None of the values below was calculated or measured; each is a machine-learned estimate of what the named method would yield. Some random noise has been added.

Going by ML-HSE06, the pair dissociation energy (energy needed to split the neutral pair into isolated neutral defects) for the O interstitial and interstitial Hf side by side in silicon should be 0.9 eV.
For the total association energy (energy released when the vacancy and all dopants come together, all species neutral) of a vacancy with two Sb and two Ga on neighbouring lattice sites in germanium, ML-HSE06 yields about 4.45 eV.
ML-HSE06 neutral-pair binding energy (positive when the pair is more stable than its separate neutral parts) for the nearest-neighbour configuration of substitutional Sn on the Ge site and a vacant Ge site in SiGe, ordered as zinc blende (the real alloy is random): about 1.24 eV.
For the vacancy-centred Mg2Al2V cluster in silicon, the vacancy-dopant cluster binding energy (amount by which the neutral cluster lies below all its isolated neutral parts) expected from ML-HSE06 is 5.3 eV.
As for a pair of adjacent defects in SiGe (F-43m) comprising the Co interstitial and Na substituting for Ge (remark: all defects neutral), the pairwise binding energy with ML-HSE06 comes out at about 2.63 eV.
This section concerns a monovacancy with one Bi and three In substituted in its first shell in Si (Fd-3m) (remark: all defects neutral), whose total vacancy-dopant binding energy in ML-HSE06 is 6.71 eV.
If ML-HSE06 is used for substitutional Hf directly beside one Li atom in place of a host Ge atom in Ge (Fd-3m), the resulting binding energy (separated minus paired, all defects neutral) is 2.27 eV.
If ML-HSE06 is used for the 1NN complex of As on the Ge sublattice with vanadium at an interstitial site in SiGe, the resulting association energy (energy released on pairing, with all species neutral) is 0.54 eV.
Checked the ML-HSE06 incremental binding energy (separate cluster and interstitial minus the combined complex, all neutral) for a monovacancy with three Sn substituted in its first shell in germanium after capturing an interstitial Li atom and got 1.0 eV.
The ML-HSE06 result for the defect-pair binding energy (all species neutral, positive for attraction) of a single Cr interstitial adjacent to the Cl_Si substitutional defect in Si (Fd-3m) is 2.24 eV.
In ML-HSE06, the neutral binding energy (referenced to the two isolated neutral defects, positive if pairing is favoured) associated with a single Pd interstitial as a nearest neighbour of a single Y atom replacing Si in Si (Fd-3m) is 2.7 eV.
Using ML-HSE06, we find that the defect-pair binding energy (all species neutral, positive for attraction) for the first-neighbour pair formed by Au at an interstitial site and Ba occupying one Ge site in germanium is about 2.1 eV.
